Machine-learning estimates, not calculations

monoclinic Ga2O3, single Cl interstitial and one Ti atom in place of a host Ga atom side by side by ML-HSE06 (remark: shallow levels aren't counted) => transition level above valence band (+1/0) 3.01 eV